Machine-learning estimates for real and hypothetical materials (not first-principles results)

[ML-r2SCANh] BaSrBi4O8 [P1]: static k value = 21.3
[ML-r2SCAN+U and HSE06] dolomite-type B2MgO6Sn: static k value = 8.0
[ML-r2SCAN+U and HSE06] KTP-type CrFKO4P: static k value = 7.3
[ML-r2SCANh] N2O11Sn6Sr2 [Cm]: static k value = 12.5
[ML-r2SCAN0] CdO6Sr2Te [Fm-3m]: static k value = 17.7
[ML-r2SCAN+rVV10 and HSE06] BaPRbS4 [Pnma]: static k value = 8.7
[ML-r2SCAN, with HSE06's ε∞] Y2LuSbO7 [Imma]: static k value = 21.0
[ML-r2SCANh] KO3Pa [R-3c]: static k value = 19.6
[ML-DFT (r2SCAN)] Ag2YBS4 [I-4]: static k value = 11.5
[ML-r2SCAN and r2SCAN+rVV10] K4PdS8Sb2 [P-1]: static k value = 8.2
[ML-r2SCAN and r2SCAN+rVV10] CsAu3S2 [P-3m1]: static k value = 7.7
[ML-r2SCAN+U and HSE06] Cu4Mn5O14S4Ti [P-1]: static k value = 12.4
[ML-r2SCAN+rVV10] AgGaOS [P3m1]: static k value = 13.1
[ML-r2SCAN and r2SCAN+rVV10] AlAsIn2Se3 [Cm]: static k value = 10.9
[ML-r2SCAN and r2SCAN+rVV10] GeMoSe5 [P2_1]: static k value = 9.6
[ML-r2SCAN and r2SCAN+rVV10] BiIS [Pnma]: static k value = 37.7
[ML-PBEsol+U] IrO9Ra2SrY2 [Pnma]: static k value = 27.5
[ML-DFT (r2SCAN)] Cs2H2Te [C2/c]: static k value = 7.5
[ML-DFT (r2SCAN)] CaP2Si [C2/c]: static k value = 16.3
[ML-r2SCAN and r2SCAN+rVV10] MgAl2Se4 [I-4]: static k value = 7.4
[ML-PBEsol+U] AgO4Se [P-1]: static k value = 10.0
[ML-DFT (r2SCAN)] BiLuO3 [R-3]: static k value = 22.7
[ML-DFT (r2SCAN)] N8Nb2Rb16Se [R-3]: static k value = 9.6
[ML-DFT (r2SCAN)] Ba3In2O5Cl2 [I4/mmm]: static k value = 22.1
[ML-r2SCAN and r2SCAN+rVV10] As2Ba2Zn [Cmc2_1]: static k value = 18.6
[ML-r2SCAN+U and HSE06] B2FeIrO6 [R-3]: static k value = 10.4
[ML-DFT (r2SCAN)] CsAl11O17 [P63/mmc]: static k value = 8.4
[ML-r2SCANh] HgTe3Zn2 [C2]: static k value = 12.7
[ML-DFT (r2SCAN)] Ba2AlAtO6 [Cm]: static k value = 22.6
[ML-PBEsol+U] Bi2O7Ru2 [Cccm]: static k value = 69
[ML-DFT (r2SCAN)] MgMoO10P2Rb2 [P1]: static k value = 7.5
[ML-DFT (r2SCAN)] Sr4Ca3MgSi4 [P-1]: static k value = 25.6